Ga$_3$RbFr$_2$F$_{12}$ in R$\bar{3}$m; ML-r²SCAN; electron effective mass 0.49 m_e
Fe$_2$Ba$_4$Ag$_2$CsH$_{15}$ in P$\bar{3}$m1, temperature: 300; ML-r²SCAN; mean lattice thermal conductivity with one isotope of each element at 300 K by the Boltzmann equation in r2SCAN 2.66 W/(m K)
TcTeS in P-3m1; ML-r²SCAN+rVV10; mean lattice thermal conductivity with one isotope of each element at 300 K by the Boltzmann equation in r2SCAN 27.0 W/(m K)
a-Zr$_{0.89}$P$_{0.11}$O$_{2.055}$; ML-r²SCAN+rVV10 (remark: a learned potential made the glass); formation energy -3.52 eV/atom
Bi$_{10}$Ca$_9$Sr$_6$Se$_{30}$ in C2, (20$\bar{3}$) surface; ML-r²SCAN+rVV10; ionization potential 5.09 eV
Zn$_4$Te$_3$Se in P$\bar{4}$3m, $\mathrm{N_{Se}}$; ML-HSE (remark: further charges may be stable); transition level above valence band (0/-1) 0.08 eV
YbGe16Te31 in P1; ML-HSEsol; formation energy -0.09 eV/atom
Ba4B4MoRuRh2N4 in P4mm, #99; ML-r²SCAN; shear modulus 50 GPa
Rb4Hg3F12 in R-3m; ML-r²SCAN; formation energy -2.10 eV/atom
K$_6$Te$_2$SO$_6$F$_{12}$ in I$\bar{4}$2m; ML-r²SCAN; predicted band gap 4.48 eV
Ta$_2$Te$_3$(20$\bar{1}$) on Bi$_2$Se$_3$(0001); ML-r²SCAN+rVV10 (remark: this method failed a lab check); work of separation 0.26 J/m²
InAs(001)–Ir$_2$Si interface; ML-r²SCAN; interface energy 1.08 J/m²
a-Ge$_{59}$S$_{28}$Sb$_8$Si$_5$; ML-r²SCAN with HSE06's shift (remark: a learned potential made the glass; this method failed a lab check); predicted Tauc gap 0.52 eV
amorphous Si52W48 oxide; ML-r²SCAN (remark: a learned potential made the glass); static dielectric constant 6.46
amorphous Ge56Si22H13N9 at 2.226 g/cm³; ML-r²SCAN+rVV10 (remark: a learned potential made the glass); Young's modulus 95 GPa
α-Ga$_2$O$_3$(0001)–ScPd interface; ML-r²SCAN; interface energy -4.02 J/m²
K$_2$Sn(OH)$_6$ (potassium hexahydroxostannate) in P2$_1$/c, (10$\bar{1}$) surface, from the bulk band edges; ML-HSE; ionization potential 6.55 eV
Hf3Se2S4 in P21/c; ML-r²SCAN; predicted band gap 1.28 eV
Ba2CaMn2SnS6 in C2/c; ML-HSE; electronic permittivity 5.83
Li$_2$B$_3$C$_3$ in P6$_3$/mcm; ML-GGA-PBEsol; shear modulus 84 GPa
K$_2$GeTe$_2$H$_4$O$_7$ in R3m; ML-r²SCAN and r²SCAN+rVV10; electronic permittivity 3.08
SrMgHf$_2$O$_6$ in R$\bar{3}$c, $\mathrm{O_{i}}$, at the allowed chemical potentials that minimize its formation energy; ML-r²SCAN with HSE06 band edges (remark: further charges may be stable); formation energy with Fermi level in mid gap 1.16 eV
a-Ta$_{0.54}$Si$_{0.41}$La$_{0.05}$O$_{2.245}$; ML-HSE (remark: a learned potential made the glass); predicted gap with tail states 4.99 eV
InAl3N4 in Cm, Er-for-In substitution; ML-r²SCAN with HSE06 band edges (remark: further charges may be stable; 4f levels left out); transition level above valence band (+1/0) 0.23 eV